Output of a DFT surrogate (not calculations).

Calculations on amorphous (Al2O3)0.389(MgO)0.375(ZnO)0.236 with ML-r²SCAN+rVV10 (remark: a learned potential made the glass) yield a formation energy of -2.90 eV/atom. With ML-DFT (r2SCAN), we obtain for Te in Mo at 700 K a free energy of segregation to grain boundaries of -1.34 eV. Calculations on the (10-1) surface of BaP7 in P21/c (from the bulk band edges) with ML-hybrid DFT (HSE06) yield an ionization potential of 4.66 eV. With ML-r²SCAN+rVV10 with HSE06 band edges, we obtain for a S antisite on the Au site in orthorhombic AuInS3 in Pnma, #62 (remark: further charges may be stable) a transition level above valence band (+1/0) of 0.95 eV. With ML-r²SCAN+rVV10, we obtain for the (010) surface of GaSe3 in P1 a surface energy of 0.23 J/m². Calculations on the junction between Ca0.5Pb0.5Sn0.75Ti0.25O3 and BaxPb1−xSnO3 (x = 0.5), strained to Ba0.5Sr0.5TiO3 (001) with an ML model of a dielectric-dependent hybrid with spin–orbit coupling (remark: this method failed a lab check) yield a hole barrier from the first layer into the second of 0.79 eV. Calculations on monoclinic TiK3OF5 in Cc, #9 with ML-DFT (r2SCAN) yield a mean electron mass of 29 electron masses. Calculations on amorphous Ti54Si40Nb6 oxide with ML-r²SCAN+rVV10 (remark: a learned potential made the glass) yield a Young's modulus of 80 GPa. Calculations on monoclinic C16H14Cl2O3 in P21, #4 (for T = 300 K) with ML-DFT (r2SCAN) yield an isotopically pure lattice thermal conductivity of 1.16 W/(m K). With ML-DFT (r2SCAN), we obtain for the (30-1) surface of monoclinic Au3Pd8Fe in Pm, #6 an adsorption energy of H by r2SCAN of -0.62 eV. Calculations on amorphous (La2O3)0.321(HfO2)0.38(Y2O3)0.139(SiO2)0.161 with ML-r²SCAN with HSE06's shift (remark: a learned potential made the glass; this method failed a lab check) yield an estimated Tauc gap of 5.51 eV. With ML-DFT (r2SCAN), we obtain for monoclinic Er5Mn2Ge4Pt6 in P21/m, #11 a bulk modulus of 128 GPa.